Surrogate-model predictions

Crystal & Method & Remark & Work of separation [J/m²] \\
\hline
P63/mmc Re(0001) on I4/mmm La2O2Te(101) & ML-r²SCAN+rVV10 & this method failed a lab check: work of separation & 0.81 \\
film of cubic SrHg(111) on SnSe(100) [Pnma] & ML-r²SCAN+rVV10 & this method failed a lab check: work of separation & 0.94 \\
film of cubic LaPd3(100) on cubic YPt3(110) & ML-r²SCAN+rVV10 & - & 3.73 \\
film of cubic LaRh2(100) on hexagonal GaN(11-20) & ML-r²SCAN+rVV10 & this method failed a lab check: work of separation & 2.3 \\